Learned estimates of DFT results for real and hypothetical materials (not calculations).

Within ML-r2SCAN+rVV10, Ni(001) on Ta-ended Ta2N(0001) (ε-Fe2N structure) (remark: this method failed a lab check) is found to have a separation work of 5.91 J/m^2.
Within ML-r²SCAN, the W(Be) alloy at 650 K is found to have a segregation free energy at grain boundaries (ΔF_seg) of -1.86 eV.
Mg4Cd2BiBrO7 (Amm2) was studied in ML-r2SCAN, quasi-harmonic to first order, where its average linear CTE at 300 K (r2SCAN) equals 9.8 ppm/K.
Within ML-r2SCAN+rVV10 with HSE06 band edges, hexagonal LaZn5(10-10) on a rhombohedral CdCl2(0001) substrate (remark: this method failed a lab check) is found to have a φBn of 0.43 eV.
Ga2TeWAu2O12 (No. 2) was studied in ML-r²SCAN, where its effective mass of electrons equals 1.41 mₑ.
A (0001)-oriented surface of barium stannate (BaSnO3) (No. 148) was studied in ML-r²SCAN, where its surface energy per unit area equals 0.47 J/m^2.
the Sr(001)/orthorhombic perovskite-structured CaTiO3(001) interface was studied in ML-r2SCAN+rVV10 (remark: this method failed a lab check), where its separation work equals 1.33 J/m^2.
Zr2CoP (P21/m) was studied in ML-r²SCAN, where its intraband plasma frequency equals 2.64 eV.
Within ML-r²SCAN, amorphous silicon tantalum scandium oxide (Si0.52Ta0.32Sc0.16O2.08) (remark: a learned potential made the glass) is found to have a predicted band gap including tail states of 3.97 eV.
Within ML-r2SCAN+U, Nb2Ti24O53 (No. 5) is found to have an effective mass of electrons of 4.0 mₑ.
Tl3Sc10N8 (No. 223) was studied in ML-PBEsol+SOC, where its electron-phonon resistivity at 300 K equals 27.2 micro-ohm cm.
A P substitutional on S (P_S) in silver aluminum sulfide (AgAlS2) (No. 156) was studied in ML-HSE (remark: further charges may be stable), where its donor level (0/+1) above Ev equals 0.45 eV.
orthorhombic Pd3Te2(010) on top of cubic GaSb(110), lattice match 2 was studied in ML-r2SCAN+rVV10 (remark: this method failed a lab check), where its ideal work of separation (W_sep) equals 1.25 J/m^2.
the AlAs/AlP0.25As0.75 interface (substrate: GaAs(110)) was studied in ML-HSE06+SOC (remark: this method failed a lab check), where its CBM of AlAs0.75P0.25 relative to AlAs equals -0.08 eV.
Zn6AuPt (No. 12) was studied in ML-r²SCAN, where its predicted band gap Eg equals 0.00 eV.
Sc2Ag2Se3S (No. 5) was studied in ML-HSE06+D3, where its heat of formation equals -1.24 eV/atom.
amorphous Co81Mo10Te9 was studied in ML-r²SCAN (remark: a learned potential made the glass), where its energy of formation equals 0.17 eV/atom.
Within ML-r2SCAN on a learned potential's paths, O vacancy hopping in promethium oxide (Pm2O3) (No. 23) (ion charge: 2, path: the easiest) is found to have a diffusion barrier of 0.77 eV.
Within ML-r²SCAN, Tl2InSi2As3PdSe12 (No. 2) (T = 300 K) is found to have a lattice thermal conductivity κl in the absence of isotopic disorder of 0.34 W m⁻¹ K⁻¹.
Zn3Ca4La2 (No. 64) was studied in ML-r²SCAN, where its intraband plasma frequency equals 1.84 eV.
NbYb2Rb3F14 (No. 186) was studied in ML-r²SCAN, where its effective hole mass equals 48 mₑ.
Within ML-r²SCAN, Os3Y on top of a-ZrO2, with 2 O/nm² at the interface (remark: a learned potential made the glass) is found to have a work of separation with slabs frozen at the interface geometry of 3.66 J/m^2.
A dilute Hf solute in Sn (I41/amd) was studied in ML-r²SCAN, where its enthalpy of solution from the pure element equals 0.70 eV.
Within ML-r²SCAN, NaAl2O6P (No. 15) is found to have an effective hole mass of 6.5 mₑ.